# Values estimated by a neural network for real and hypothetical materials

With ML-r²SCAN+rVV10 with HSE06 band edges, we obtain for sodium fluoride (100) on top of calcium chromate (101) a valence offset (film less substrate) of -1.52 eV.

With ML-r²SCAN+rVV10, we obtain for amorphous B51Si33C16 at 2.195 g/cm³ (remark: a learned potential made the glass) a Young's modulus of 163 GPa.

Calculations on amorphous Ta70Mo30 oxide with ML-DFT (r2SCAN) (remark: a learned potential made the glass) yield a static dielectric constant of 18.2.

With ML-DFT (r2SCAN), we obtain for a Ti<sub>3</sub>Ru gate electrode on a-SiO<sub>2</sub> (remark: a learned potential made the glass) a unrelaxed work of separation of 3.02 J/m².

Calculations on beryllium telluride (001) covered by manganese aluminum germanide with ML-r²SCAN with HSE06 band edges (remark: this method failed a lab check) yield an electron barrier of 1.69 eV.

Calculations on O<sub>6</sub>RuSnZr in P4<sub>2</sub>nm with ML-r²SCAN+U yield an electron effective mass of 7.4 m_e.

Calculations on a neutral vacant Cu site in Cu<sub>2</sub>O<sub>2</sub>PdS<sub>4</sub> in P-3m1 (Cu-rich limit) with ML-r²SCAN+rVV10 yield a formation energy of 1.00 eV.

With ML-r²SCAN+U, we obtain for NiZrF6 in R-3 an electron effective mass of 30 m_e.